Estimated by a model fitted to DFT

Q: What does estimated r2SCAN give for Nb_Zn bound to a nearest-neighbour Zn vacancy [+1] in ZnTe (F-43m) (zinc-blende)?
A: The kinetic barrier to long-range diffusion is 1.67 eV.

Q: What does ML-estimated r2SCAN give for substitutional Cr on the C sublattice diffusing with a C vacancy carrying total charge -1 in SiC (3C)?
A: The migration energy is 4.83 eV.